Neither calculated nor measured, every value below is a machine-learned model's estimate of what the named method would find. Some random noise has been added.

The table lists the surrogate r2SCAN interfacial segregation energy for a single Na interstitial at the buried interface of In (body-centred tetragonal)-covered Si(111) (remark: an idealized interface) as -1.9 eV.
For the bulk-to-interface transfer energy (dopant energy at the best interface site minus that in the semiconductor) of interstitial Hf at the junction of Pb (fcc) and Si(111) (remark: an idealized interface), surrogate r2SCAN yields -1.75 eV.
The surrogate r2SCAN prediction for the dopant segregation energy (best interface site relative to the semiconductor interior, negative if the interface is preferred) of an interface between Ir<sub>2</sub>Si (Co2Si type) and SiGe(110) containing P occupying one Si site (remark: an idealized interface) is -0.89 eV.
Applied to the PtPb<sub>4</sub> (relaxed from COD 1539051)/Ge(111) heterointerface hosting the Pd_i defect (remark: an idealized interface), surrogate r2SCAN gives the energy of segregation (dopant at the optimal interface site minus dopant in the semiconductor) as -1.5 eV.
As for the ErAs (rock salt)/Si(001) interface with a single O interstitial (remark: an idealized interface), the segregation energy per atom (most stable interface position minus a position inside the semiconductor) with surrogate r2SCAN comes out at about -1.96 eV.
Modelling an extra Pt atom between lattice sites at the plane of contact between PrYO<sub>3</sub> and Ge(001) (remark: an idealized interface; a learned potential made the glass) with surrogate r2SCAN, one finds that the segregation energy (dopant energy at the best interface site minus that inside the semiconductor) is -1.48 eV.
